Machine-learning estimates, not calculations

| formula | functional | remark | W<sub>sep</sub> [J m⁻²] |
|---|---|---|---|
| RbSmO<sub>2</sub>(0001) [R-3m] with a Cr<sub>2</sub>AlC(0001) [P6<sub>3</sub>/mmc] overlayer | surrogate r2SCAN+rVV10 | this method failed a lab check: work of separation | 0.42 |
| Fm-3m Co(110) on Fm-3m RbH(100) | surrogate r2SCAN+rVV10 | this method failed a lab check: work of separation | 0.96 |
| Fd-3m YNi2(111) on P63/mmc ZrNi3(0001) | surrogate r2SCAN+rVV10 | - | 3.93 |
| V<sub>2</sub>AlC(0001) [P6<sub>3</sub>/mmc] with a PdHg(101) [P4/mmm] overlayer | surrogate r2SCAN+rVV10 | - | 3.92 |